compound & symmetry & case & method & remark & result \\
\hline
amorphous HfO$_{2}$ with a crystalline Ir$_{3}$Os overlayer, with 4.5 O/nm² at the interface & - & - & ML-r²SCAN & a learned potential made the glass & unrelaxed work of adhesion 1.78 J/m^2 \\
Pt (platinum) & - & Ta as a dilute alloying solute & ML-r²SCAN & - & solution enthalpy referenced to the pure solute element -3.84 eV \\
monoclinic K$_{2}$PuSe$_{4}$Sr & P2/m & - & ML-r2SCAN+rVV10 & - & estimated E$_{gap}$ 0.55 eV \\
trigonal BrDyF$_{2}$ & P$\bar{3}$m1 & - & ML-HSE06 & 4f levels left out & estimated E$_{gap}$ 5.75 eV \\
ZrRh2Ti2 & P1 & - & ML-r²SCAN & - & estimated E$_{gap}$ 0.00 eV \\
cubic LaAlO$_{3}$(110) with an Y$_{2}$SiO$_{5}$(20$\bar{1}$) overlayer & - & - & ML-r2SCAN+rVV10 & this method failed a lab check & work of separation (WoS) 1.76 J/m^2 \\
trigonal O$_{2}$Si$_{9}$Y & P$\bar{3}$m1 & nitrogen on the oxygen site & ML-HSE06 & further charges may be stable & acceptor level (0/-1) above E$_{v}$ 0.23 eV \\
orthorhombic Ir$_{2}$MgO$_{6}$Pd & Cmmm & - & ML-r²SCAN & - & K$_{0}$ 208 GPa \\
C16H28N2O10PtF4 & P-1 & - & ML-r2SCAN+rVV10 & - & effective mass (holes) 18.8 m0 \\
monoclinic Au$_{8}$CaLa$_{2}$Pd$_{2}$Y$_{2}$ & Cm & - & ML-r²SCAN & - & ρ(300 K) 28.2 μΩ cm \\
Pd15P2 & R-3 & (2-1-19) surface & ML-r2SCAN+rVV10 & - & electron work function 5.02 eV \\
orthorhombic SSeSi & Cmmm & bismuth on the silicon site & ML-HSE06 & further charges may be stable & donor level (+1/0) above E$_{v}$ 0.83 eV \\
tetragonal KAuF$_{4}$ (potassium tetrafluoroaurate) & I4/mcm & - & ML-r²SCAN & - & conduction-band effective mass 5.2 m0 \\
GeS monolayer/Fe(110) interface & - & - & ML-r2SCAN+rVV10 with HSE06 band edges & this method failed a lab check & Φ$_{Bn}$ 1.09 eV \\
tetragonal CuO$_{4}$Sc$_{2}$ & I4/mmm & - & ML-r²SCAN & - & ΔH$_{f}$ -2.80 eV atom⁻¹ \\
Fm-3m Rh(111) on R-3m Sr3V2O8(0001) & - & - & ML-r2SCAN+rVV10 with HSE06 band edges & this method failed a lab check & Φ$_{Bn}$ 1.70 eV \\
Mg2AlO4 & Fd-3m & (100) surface & ML-RPBE & - & RPBE adsorption energy of O 2.42 eV \\
CuMgP$_4$O$_{12}$ & C2/c & - & ML-HSE06 & - & estimated E$_{gap}$ 4.35 eV \\
triclinic Ag$_{3}$Al$_{3}$Pb$_{3}$S$_{6}$SnTe$_{4}$ & P1 & - & ML-r2SCAN+rVV10 & - & estimated E$_{gap}$ 1.32 eV \\
V$_{2}$MoO$_{8}$(010) with a ZnSiAs$_{2}$(110) overlayer & - & - & ML-r2SCAN+rVV10 & this method failed a lab check & work of separation (WoS) 1.47 J/m^2 \\
rhombohedral Ba$_{6}$CuIr & R$\bar{3}$ & neutral missing copper atom, Cu-rich & ML-r²SCAN & - & defect formation energy 0.01 eV \\
Ga$_{2}$AsP(001)/Sc$_{3}$Si$_{5}$ interface & - & - & ML-r²SCAN & - & specific interfacial energy 0.15 J/m^2 \\
orthorhombic CdMg$_{2}$S$_{2}$Te (110) surface & Cmc2$_{1}$ & from the bulk band edges & ML-HSE06 & - & VBM depth below vacuum 6.60 eV \\
amorphous SiO$_{2}$–HfO$_{2}$ dielectric stack whose rubidium oxide interlayer contains 10.9×10¹⁴ cations per square centimetre & - & - & ML-r²SCAN & a learned potential made the glass; this method failed a lab check; the HfO2 is largely crystalline & threshold voltage shift ΔV$_{th}$ -2.192 V \\
orthorhombic SrMoO$_{3}$ (strontium molybdate(IV)) & Imma & (011)-oriented surface & ML-RPBE & - & RPBE adsorption energy of H -0.67 eV \\
monoclinic MoO$_{2}$(NO$_{3}$)$_{2}$ (molybdenyl nitrate) & P2$_{1}$/c & - & ML-r²SCAN & - & average linear thermal expansion coefficient at 300 K 29.2 ppm/°C \\
amorphous Al$_{2}$O$_{3}$ with a ReSi overlayer & - & - & ML-r²SCAN & a learned potential made the glass & unrelaxed work of adhesion 1.31 J/m^2 \\
K solute in Ag at 600 K & - & - & ML-r²SCAN & - & segregation free energy at grain boundaries (ΔF$_{seg}$) -0.82 eV \\
rhombohedral PPt$_{14}$Te$_{13}$ & R3 & - & ML-r²SCAN & - & K$_{0}$ 68 GPa \\
amorphous Si$_{31.4}$La$_{5.1}$O$_{49.5}$N$_{14}$ & - & - & ML-r²SCAN & a learned potential made the glass & low-frequency dielectric constant 7.49 \\
Cd in Al at 800 K & - & - & ML-r²SCAN & - & segregation free energy at grain boundaries (ΔF$_{seg}$) -0.37 eV \\
P21/m MoTe2(001) on F-43m BAs(111)A, fit 2 & - & - & ML-r2SCAN+rVV10 with HSE06 band edges & this method failed a lab check & Φ$_{Bn}$ 1.21 eV \\